Estimates from a network trained on simulations for materials that may not exist (not first-principles results).

## copper containing dissolved gold at 550 kelvin
ML-r2SCAN results
ΔG_seg at grain boundaries: -0.33 eV

## iridium containing dissolved yttrium at 500 kelvin
ML-r2SCAN results
ΔG_seg at grain boundaries: -1.49 eV

## ruthenium containing dissolved barium at 500 kelvin
ML-r2SCAN results
ΔG_seg at grain boundaries: -1.94 eV

## cobalt containing dissolved gallium at 900 kelvin
ML-r2SCAN results
ΔG_seg at grain boundaries: -0.20 eV

## nickel containing dissolved germanium at 900 kelvin
ML-r2SCAN results
ΔG_seg at grain boundaries: -0.36 eV

## Zr in Au at 400 K
ML-r2SCAN results
ΔG_seg at grain boundaries: -0.24 eV

## copper containing dissolved phosphorus at 700 kelvin
ML-r2SCAN results
ΔG_seg at grain boundaries: -0.85 eV

## Cl in Mo at 750 K
ML-r2SCAN results
ΔG_seg at grain boundaries: -2.22 eV

## copper containing dissolved sulfur at 700 kelvin
ML-r2SCAN results
ΔG_seg at grain boundaries: -0.96 eV

## W in Ta at 450 K
ML-r2SCAN results
ΔG_seg at grain boundaries: -0.16 eV

## aluminum containing dissolved lithium at 500 kelvin
ML-r2SCAN results
ΔG_seg at grain boundaries: -0.22 eV

## tungsten containing dissolved mercury at 550 kelvin
ML-r2SCAN results
ΔG_seg at grain boundaries: -1.78 eV

## molybdenum containing dissolved boron at 700 kelvin
ML-r2SCAN results
ΔG_seg at grain boundaries: -2.93 eV

## silver containing dissolved hydrogen at 600 kelvin
ML-r2SCAN results
ΔG_seg at grain boundaries: 0.00 eV

## Si in Ni at 450 K
ML-r2SCAN results
ΔG_seg at grain boundaries: -0.42 eV

## aluminum containing dissolved mercury at 700 kelvin
ML-r2SCAN results
ΔG_seg at grain boundaries: -0.42 eV

## K dissolved in Co (hcp) at 750 K
ML-r2SCAN results
ΔG_seg at grain boundaries: -1.73 eV

## tungsten containing dissolved tantalum at 600 kelvin
ML-r2SCAN results
ΔG_seg at grain boundaries: -0.22 eV

## nickel containing dissolved nitrogen at 700 kelvin
ML-r2SCAN results
ΔG_seg at grain boundaries: -0.83 eV

## nickel containing dissolved tantalum at 550 kelvin
ML-r2SCAN results
ΔG_seg at grain boundaries: -0.51 eV

## tungsten containing dissolved technetium at 600 kelvin
ML-r2SCAN results
ΔG_seg at grain boundaries: -0.63 eV

## silver containing dissolved barium at 450 kelvin
ML-r2SCAN results
ΔG_seg at grain boundaries: -1.43 eV

## aluminum containing dissolved gold at 800 kelvin
ML-r2SCAN results
ΔG_seg at grain boundaries: -0.43 eV

## molybdenum containing dissolved nitrogen at 800 kelvin
ML-r2SCAN results
ΔG_seg at grain boundaries: -2.10 eV

## silver containing dissolved lithium at 600 kelvin
ML-r2SCAN results
ΔG_seg at grain boundaries: -0.09 eV

## nickel containing dissolved sulfur at 900 kelvin
ML-r2SCAN results
ΔG_seg at grain boundaries: -1.19 eV

## copper containing dissolved germanium at 500 kelvin
ML-r2SCAN results
ΔG_seg at grain boundaries: -0.39 eV

## titanium containing dissolved hydrogen at 500 kelvin
ML-r2SCAN results
ΔG_seg at grain boundaries: 0.01 eV

## F in Cu at 850 K
ML-r2SCAN results
ΔG_seg at grain boundaries: -0.90 eV

## gold containing dissolved tantalum at 750 kelvin
ML-r2SCAN results
ΔG_seg at grain boundaries: -0.15 eV

## aluminum containing dissolved mercury at 900 kelvin
ML-r2SCAN results
ΔG_seg at grain boundaries: -0.42 eV